Surrogate-model predictions

{"formula": "thorium(100)/titanium digermanide (010)", "xc": "surrogate r2SCAN+rVV10", "ideal work of separation (W_sep) [J/m²]": 2.4}
{"formula": "TiAlN2(001) [rock salt (100)]/indium monotelluride (100)", "xc": "surrogate r2SCAN+rVV10", "ideal work of separation (W_sep) [J/m²]": 1.28}
{"formula": "LaPb3(100)/SrAg5(0001)", "xc": "surrogate r2SCAN+rVV10", "ideal work of separation (W_sep) [J/m²]": 1.49}
{"formula": "NbRu(111)/TiAlN2(001) [rock salt (100)]", "xc": "surrogate r2SCAN+rVV10", "ideal work of separation (W_sep) [J/m²]": 3.4}
{"formula": "Pnma IrSi(011) on P4/nmm PbClF(001)", "xc": "surrogate r2SCAN+rVV10", "remark": "this method failed a lab check: work of separation", "ideal work of separation (W_sep) [J/m²]": 0.41}
{"formula": "tantalum nitride (10-11) (P-62m)/titanium dioxide (110) (P42/mnm)", "xc": "surrogate r2SCAN+rVV10", "remark": "this method failed a lab check: work of separation", "ideal work of separation (W_sep) [J/m²]": 1.67}
{"formula": "dysprosium dihydride (111)/Pt5Se4(001)", "xc": "surrogate r2SCAN+rVV10", "ideal work of separation (W_sep) [J/m²]": 1.99}
{"formula": "LaRh(010)/antimony trisulfide (100)", "xc": "surrogate r2SCAN+rVV10", "remark": "this method failed a lab check: work of separation", "ideal work of separation (W_sep) [J/m²]": 1.88}
{"formula": "Ni3Sn4(001)/magnesium sulfide (100)", "xc": "surrogate r2SCAN+rVV10", "remark": "this method failed a lab check: work of separation", "ideal work of separation (W_sep) [J/m²]": 0.53}
{"formula": "sodium(110)/YNi2(111)", "xc": "surrogate r2SCAN+rVV10", "ideal work of separation (W_sep) [J/m²]": 1.22}
{"formula": "NbGa3(001)/lanthanum copper oxyselenide (102)", "xc": "surrogate r2SCAN+rVV10", "remark": "this method failed a lab check: work of separation", "ideal work of separation (W_sep) [J/m²]": 1.16}
{"formula": "bismuth(01-12)/praseodymium bromide (11-20)", "xc": "surrogate r2SCAN+rVV10", "remark": "this method failed a lab check: work of separation", "ideal work of separation (W_sep) [J/m²]": 0.2}
{"formula": "TiAlN2(001) [rock salt (100)]/nickel monoboride (110)", "xc": "surrogate r2SCAN+rVV10", "ideal work of separation (W_sep) [J/m²]": 3.12}
{"formula": "titanium nitride (001)/sodium tantalate (010) stack", "xc": "surrogate r2SCAN+rVV10", "remark": "this method failed a lab check: a work of adhesion's change between two substrates", "separation work [J/m²]": 1.14}
{"formula": "barium(110)/nickel germanide (011) stack", "xc": "surrogate r2SCAN+rVV10", "remark": "this method has passed no lab check, and failed one on pairs that react", "separation work [J/m²]": 2.09}
{"formula": "diiridium phosphide (100)/niobium carbide (100)", "xc": "surrogate r2SCAN+rVV10", "ideal work of separation (W_sep) [J/m²]": 3.99}
{"formula": "thulium(0001)/hexagonal niobium nitride (10-10)", "xc": "surrogate r2SCAN+rVV10", "ideal work of separation (W_sep) [J/m²]": 3.81}
{"formula": "R-3c Zr3O(0001) on Pnma Cr3C2(001)", "xc": "surrogate r2SCAN+rVV10", "ideal work of separation (W_sep) [J/m²]": 4.9}
{"formula": "yttrium nitride (100)/ruthenium monosilicide (100)", "xc": "surrogate r2SCAN+rVV10", "ideal work of separation (W_sep) [J/m²]": 2.35}
{"formula": "Co2Al9(001)/gallium(II) sulfide (0001)", "xc": "surrogate r2SCAN+rVV10", "remark": "this method failed a lab check: work of separation", "ideal work of separation (W_sep) [J/m²]": 0.61}
{"formula": "Hf3AlN(010)/sodium(110)", "xc": "surrogate r2SCAN+rVV10", "ideal work of separation (W_sep) [J/m²]": 1.32}
{"formula": "LiAlSi(100)/magnesium aluminate (100)", "xc": "surrogate r2SCAN+rVV10", "ideal work of separation (W_sep) [J/m²]": 2.11}
{"formula": "LaPd3(100)/PtSn(10-10)", "xc": "surrogate r2SCAN+rVV10", "ideal work of separation (W_sep) [J/m²]": 2.82}
{"formula": "Au(111) on TiC(001) (rock salt structure)", "xc": "surrogate r2SCAN+rVV10", "remark": "this method has passed no lab check, and failed one on pairs that react", "separation work [J/m²]": 1.82}
{"formula": "aluminum diboride (10-12)/Mo3B2(100)", "xc": "surrogate r2SCAN+rVV10", "ideal work of separation (W_sep) [J/m²]": 4.62}
{"formula": "gold(III) oxide (010)/lithium cobalt oxide (0001)", "xc": "surrogate r2SCAN+rVV10", "ideal work of separation (W_sep) [J/m²]": 1.79}
{"formula": "hafnium dodecaboride (100)/ferroelectric orthorhombic hafnium oxide (100)", "xc": "surrogate r2SCAN+rVV10", "remark": "this method failed a lab check: work of separation", "ideal work of separation (W_sep) [J/m²]": 2.63}
{"formula": "Co2MnGe(111)/LaPb3(100)", "xc": "surrogate r2SCAN+rVV10", "ideal work of separation (W_sep) [J/m²]": 2.66}
{"formula": "praseodymium oxyselenide (0001)/rubidium hexachloroplumbate (111)", "xc": "surrogate r2SCAN+rVV10", "ideal work of separation (W_sep) [J/m²]": 1.34}
{"formula": "hexagonal boron nitride (0001)/SrMg2As2(0001)", "xc": "surrogate r2SCAN+rVV10", "ideal work of separation (W_sep) [J/m²]": 0.37}
{"formula": "P4/nmm PrOCl(001) on F-43m YNiSb(100)", "xc": "surrogate r2SCAN+rVV10", "ideal work of separation (W_sep) [J/m²]": 0.55}
{"formula": "cubic zirconia(110)/gallium germanium telluride (0001)", "xc": "surrogate r2SCAN+rVV10", "ideal work of separation (W_sep) [J/m²]": 0.46}